Machine-learning estimates, not calculations

{"compound": "orthorhombic PtGe(001)/trigonal SrMg2Sb2(10-11) interface", "method": "estimated r2SCAN+rVV10", "remark": "this method failed a lab check: work of separation", "work of separation per unit area [J m-2]": 1}
{"compound": "cubic CdF2(111)/orthorhombic Ca3VN3(001) interface", "method": "estimated r2SCAN+rVV10", "work of separation per unit area [J m-2]": 2}
{"compound": "tetragonal FePt(001)/TiO2(101) (I4_1/amd) interface", "method": "estimated r2SCAN+rVV10", "remark": "this method failed a lab check: work of separation", "work of separation per unit area [J m-2]": 1.8}
{"compound": "tetragonal PbTiO3(100)/rhombohedral NaInS2(10-14) interface", "method": "estimated r2SCAN+rVV10", "work of separation per unit area [J m-2]": 1.18}
{"compound": "F-43m ScPtSb(100) on I4/mcm TlInTe2(211)", "method": "estimated r2SCAN+rVV10", "work of separation per unit area [J m-2]": 1.02}
{"compound": "orthorhombic CaTi2O4(021)/hexagonal InN(10-10) interface", "method": "estimated r2SCAN+rVV10", "remark": "this method failed a lab check: work of separation", "work of separation per unit area [J m-2]": 2.73}
{"compound": "tetragonal La2BiO2(103)/cubic Yb(111) interface", "method": "estimated r2SCAN+rVV10", "work of separation per unit area [J m-2]": 1.37}
{"compound": "cubic BeSe(111)A/rhombohedral Sb2Te2Se(0001) interface", "method": "estimated r2SCAN+rVV10", "work of separation per unit area [J m-2]": 0.29}